Provenance: each value below was estimated by a machine-learned model emulating the named method, and none was calculated or measured. Some random noise has been added.

Turning to a complex of Y on the Ge sublattice and substitutional Ca on the Si site at nearest-neighbour separation in SiGe (F-43m), the estimated HSE06 binding energy (separated minus paired, all defects neutral) amounts to 2.5 eV.
Evaluating the impurity-modified work of separation for Al(111)/Ti-ended TiB2(0001) (aluminium diboride structure) with 9.0 O atoms per square nanometre between film and substrate (remark: this method has passed no lab check, and failed one on pairs that react) with estimated r2SCAN+rVV10 gives 2.1 J/m2.
The estimated HSE06 pairwise binding energy for the Ag interstitial next to the Pd_Ge substitutional defect in GeO2 (P42/mnm) (remark: all defects neutral) is 2.77 eV.
For the W(110)/rutile-type IrO2(100) interface after the addition of 7.1 atoms/nm² of H (remark: this method has passed no lab check, and failed one on pairs that react), the relaxed interfacial work of separation expected from estimated r2SCAN+rVV10 is about 3.8 J/m2.
According to estimated HSE06, the binding energy (drop in energy from two distant neutral defects to one neutral pair) for the vanadium interstitial in the first coordination shell of the O_As substitutional defect in zinc-blende GaAs equals 1.6 eV.
This section concerns substitutional In on the Ge site at the Ge(111) face beneath a layer of ZrGe2 (C49) (remark: an idealized interface), whose dopant segregation energy (best interface site relative to the semiconductor interior, negative if the interface is preferred) in estimated r2SCAN is about -0.58 eV.
According to estimated HSE06, the pairing energy (isolated neutral defects minus neutral pair, positive if bound) for a complex of Zr occupying one In site and one H atom in place of a host O atom at nearest-neighbour separation in crystalline InGaZnO4, with Ga and Zn ordered in rows equals 0.6 eV.
Based on estimated r2SCAN, the relaxed work of separation for the Pd(001)/SrMoO3(110) (cubic perovskite structure) interface after the addition of F at a dose of 3.4e14 cm^-2 (remark: not checked against measurements) is estimated at 0.6 J/m2.
At the estimated r2SCAN level, the dopant segregation energy (positive if the dopant prefers the semiconductor interior to every interface site) for the N_i defect at the V3Si/Si(110) interface (remark: an idealized interface) is about -1.6 eV.
We report the estimated r2SCAN+rVV10 relaxed separation energy per unit area for V(110) deposited over 1.1e15 atoms/cm² of S on LaAlO3(11-20) (rhombohedral perovskite structure) (remark: this method failed a lab check: a work of adhesion's change between two substrates) as 0.58 J/m².
The neutral-pair binding energy obtained with estimated HSE06 for the N-on-O substitution and an interstitial S atom in adjacent positions in the rutile GeO2 lattice is 2.3 eV.
Here the incremental interstitial binding energy for the Cu_i defect added to a vacancy whose nearest neighbours include one Zn in germanium (remark: all defects neutral) is given by estimated HSE06 as 3.0 eV.
The estimated HSE06 result for the defect-defect binding energy of TiO2 (I41/amd) containing one Sr atom in place of a host Ti atom and an interstitial Ta atom as nearest neighbours (remark: all defects neutral) is about 4.6 eV.
Turning to the As_Si substitutional defect at the interface of SiGe(001) with an overlayer of Os (hcp) (remark: an idealized interface), the estimated r2SCAN dopant segregation energy (positive if the dopant prefers the semiconductor interior to every interface site) amounts to -0.7 eV.
As for LiCl(001) (rock salt structure) covered first with N at an areal density of 14.0 nm^-2 and then with Hf(0001) (remark: not checked against measurements), the relaxed interfacial work of separation with estimated r2SCAN comes out at about 0.3 J/m2.
